Properties predicted by machine learning for materials that may not exist:

crystal & space group & theory & B$_0$ [GPa] \\
\hline
tetragonal Mg$_3$TiNi$_4$ & P4/mmm, #123 & ML-DFT (r2SCAN) & 109 \\